Estimates for ideal, clean interfaces

| Formula | Method | Remark | W<sub>sep</sub> [J/m²] |
|---|---|---|---|
| I4/mcm Zr2Ni(110) on Pm-3m LaZn(110) | ML-estimated r2SCAN+rVV10 | - | 2.46 |
| Pna21 CdP2(100) on P4/nmm CaHCl(001) | ML-estimated r2SCAN+rVV10 | - | 0.3 |
| V(110)/V<sub>2</sub>AlC(0001) | ML-estimated r2SCAN+rVV10 | - | 5.52 |
| Sm<sub>2</sub>O<sub>2</sub>S(0001)/KCuO<sub>2</sub>(010) | ML-estimated r2SCAN+rVV10 | - | 0.18 |
| I4/mmm Mn3Ga(001) on P-1 HfZrO4(001) [baddeleyite (001)] | ML-estimated r2SCAN+rVV10 | this method failed a lab check: work of separation | 2 |
| Al<sub>5</sub>C<sub>3</sub>N(0001)/Ta<sub>3</sub>N<sub>5</sub>(110) | ML-estimated r2SCAN+rVV10 | - | 1.63 |
| I-42d ZnSiAs2(110) on Cmcm TlI(001) | ML-estimated r2SCAN+rVV10 | - | 0.42 |
| hexagonal NbN(10-11)/NbAs(103) | ML-estimated r2SCAN+rVV10 | - | 2.91 |
| Pm-3m RuAl(100) on I41/amd YSi2(001) | ML-estimated r2SCAN+rVV10 | - | 5.58 |
| PbSe(111)/hexagonal CdSe(0001)A | ML-estimated r2SCAN+rVV10 | - | 0.58 |
| Pm-3m YMg(100) on P21/c MoO2(10-1) | ML-estimated r2SCAN+rVV10 | - | 3.43 |
| Ta<sub>3</sub>B<sub>2</sub>(100)/VNi<sub>3</sub>(101) | ML-estimated r2SCAN+rVV10 | - | 6.02 |
| P63/mmc PdTe(10-10) on R-3m Sb2Te2Se(0001) | ML-estimated r2SCAN+rVV10 | this method failed a lab check: work of separation | 0.28 |
| ScGe(001)/Mo<sub>3</sub>Ge(100) | ML-estimated r2SCAN+rVV10 | - | 3.55 |
| InNbO<sub>4</sub>(010)/TaON(100) | ML-estimated r2SCAN+rVV10 | - | 2.01 |
| Ti<sub>3</sub>Ge(101)/Zr(10-11) | ML-estimated r2SCAN+rVV10 | - | 3.57 |
| Ag(100)/BaMoO<sub>3</sub>(100) | ML-estimated r2SCAN+rVV10 | - | 1.41 |
| P4/nmm TaMoN(001) on P41212 TeO2(101) | ML-estimated r2SCAN+rVV10 | this method failed a lab check: work of separation | 1.5 |
| R-3m Bi2Te2S(0001) on Fm-3m PbF2(111) | ML-estimated r2SCAN+rVV10 | - | 0.33 |
| Ni<sub>3</sub>Si(100)/Na<sub>2</sub>S<sub>5</sub>(001) | ML-estimated r2SCAN+rVV10 | this method failed a lab check: work of separation | 2.63 |
| Be(0001)/TaN(10-10) [P-6m2] | ML-estimated r2SCAN+rVV10 | - | 1.95 |
| Ni(111) on Ta2C(01−12) (anti-CdI2 structure) | ML-estimated r2SCAN+rVV10 | this method has passed no lab check, and failed one on pairs that react | 4.18 |
| Pt<sub>2</sub>Ge<sub>3</sub>(100)/KErS<sub>2</sub>(0001) | ML-estimated r2SCAN+rVV10 | this method failed a lab check: work of separation | 0.41 |
| CuAl<sub>2</sub>(101)/Sr<sub>2</sub>NBr(10-14) | ML-estimated r2SCAN+rVV10 | this method failed a lab check: work of separation | 1.34 |